Task: estimate the ML-r²SCAN result for crystalline Ti3ZrN4 on amorphous ZrO2 with 2 O/nm² between them (remark: a learned potential made the glass; this method failed a lab check).
Answer: effective work function 3.92 eV